Estimates, from a fitted model

ML-estimated fundamental band gap [eV]:
Cs2Tm0.7Dy0.3Cu3Se4 | 1.8
Ca2FeNbO6 | 2.0
Y2SnS3O | 2.0
KY2La2O2Se5 | 2.4
Tl0.96In0.9Sn0.04Se2 | 1.5
GaAg2SeIO4 | 2.8
Ag2ZnSiTe4 | 1.6
Sc2ZnS2.74Se1.26 | 1.8
ClORh | 1.6
Y2Te0.03Se2.97 | 2.0
KI0.99Br0.01 | 6.1
Cu0.13Ag0.87In5S8 | 1.6
RbBSe2.55S0.45 (P2_1/c, monoclinic) | 2.3
SrSAuF | 2.2
Li2MgGe0.2Si0.8S4 | 3.9
Ge0.18Sn0.82O2 | 3.8
(NH4)2OsCl6 | 2.1
Rb2Cd3O4 | 2.4
Li0.5GePb0.595Se1.155S4 | 2.0
CsHgP | 0.75
P2Pt0.75N0.25 | 0.56
CdAgGaTe3 | 1.2
Cu2ZnSn0.8Si0.2S4 | 1.7
YH3O2.95Mg0.05 | 5.8